Machine-learning estimates, not calculations

crystal & space group & case & method & remark & result \\
\hline
4H-CSi & - & substitutional Bi on the Si site next to substitutional O on the C site & ML-HSE06 & shallow levels aren't counted & transition level ε(+/0) measured from the VBM 2.58 eV \\
c-BN & - & substitutional F on the N site next to substitutional F on the N site & ML-predicted HSE06 & shallow levels aren't counted & transition level ε(0/2-) measured from the VBM 5.45 eV \\
tetragonal rutile O2Sn & - & substitutional Nb on the Sn site next to substitutional Si on the Sn site & ML-estimated HSE06 & shallow levels aren't counted & transition level ε(2+/+) measured from the VBM 0.22 eV \\
Si & - & Fe in an interstitial position next to Mn in an interstitial position & ML-estimated HSE06 & shallow levels aren't counted & transition level ε(+/0) measured from the VBM 1.02 eV \\
cubic diamond (C) & - & C self-interstitial next to vanadium in an interstitial position & ML-estimated HSE06 & shallow levels aren't counted & transition level ε(2+/+) measured from the VBM 0.55 eV \\
monoclinic HfO2 & P21/c & substitutional Ag on the Hf site next to substitutional La on the Hf site & surrogate HSE06 & shallow levels aren't counted & transition level ε(2-/3-) measured from the VBM 2.25 eV \\
monoclinic GaInO4Zn & P2/m & substitutional Ba on the Zn site next to antisite O on the Zn sublattice, ordered alloy phase & estimated HSE06 & shallow levels aren't counted & transition level ε(0/-) measured from the VBM 2.76 eV \\
cubic O3Y2 & Ia-3 & substitutional Se on the O site next to substitutional Si on the Y site & ML-predicted HSE06 & shallow levels aren't counted & transition level ε(3+/+) measured from the VBM 1.34 eV \\